Machine-learning estimates for possibly hypothetical materials

We ran ML-r2SCAN+rVV10 on amorphous Zr–Si–O (30.3 at.% Zr, 3 at.% Si and 66.7 at.% O) (remark: a learned potential made the glass) and found that its density (d) is 5.25 g/cm^3.
When Sc2Ti2GeSi in P4mm is calculated with ML-r2SCAN meta-GGA, the rigidity modulus is 63 GPa.
When the TiN(001)–B2O3(01−11) interface is calculated with ML-r2SCAN+rVV10 (remark: this method failed a lab check), the W_sep is 0.40 J m-2.
We ran ML-r2SCAN meta-GGA on SrYMgTaO6 in P-1 (remark: without LO-TO splitting) and found that its highest optical phonon frequency at Γ is 785 cm-1.
We ran ML-r2SCAN+U on the (Fr_Mo + Mo_Fr) defect complex in Fr2NaMoF6 in Fm-3m (charge: 0) and found that its defect formation energy E_form of a closely spaced antisite pair is 3.91 eV.
We ran ML-r2SCAN meta-GGA on MgAs2O6 in C2/c and found that its rigidity modulus is 41.0 GPa.
When Ag(001) on SrO-ended SrTiO3(001) (cubic perovskite structure) is calculated with ML-r2SCAN+rVV10 (remark: this method failed a lab check), the W_sep is 0.68 J m-2.
When the (11-20) surface of ZrTi4N2 in R-3m is calculated with ML-r2SCAN meta-GGA, the surface energy is 2.07 J m-2.
When interstitial H in Cu6Zn3Sn3Se4S8 in Cm is calculated with ML-HSE06 hybrid DFT (remark: further charges may be stable), the (0/+) level relative to the valence band maximum is 0.90 eV.
We ran ML-r2SCAN+rVV10 on MgHgGe2P4 in Immm and found that its mean κ_lat at 300 K with no phonon–isotope scattering (r2SCAN phonon BTE) is 5.2 W/mK.
We ran ML-r2SCAN meta-GGA on Mo2N on AlN(10-10) and found that its energy per unit interface area is 2.20 J m-2.
When the YGaO3/LaGaO3 heterojunction, strained to K0.5Ag0.5TaO3 (001) is calculated with an ML model of a dielectric-dependent hybrid + SOC (remark: this method failed a lab check), the barrier height for holes going from the first layer to the second layer is -0.06 eV.
When ErSi on diamond(100) is calculated with ML-r2SCAN with HSE06 band edges (remark: this method failed a lab check; 4f levels left out), the Schottky barrier height for electrons is 4.31 eV.
When CdMn2UO6 in Ibca is calculated with ML-r2SCAN+U, the me* is 11.1 m_e.
We ran ML-r2SCAN+rVV10 with HSE06 band edges on Y-site Zr in YAgTe2 in P-42_1m (under the most favorable growth conditions for the defect) (remark: further charges may be stable) and found that its formation energy ΔEf with the Fermi level at the center of the bandgap is 0.94 eV.
We ran ML-HSE06 + SOC on In0.3125Ga0.6875As0.4375P0.5625/ZnSe on GaAs(001) (remark: this method failed a lab check) and found that its barrier height for holes going from the first layer to the second layer is 0.68 eV.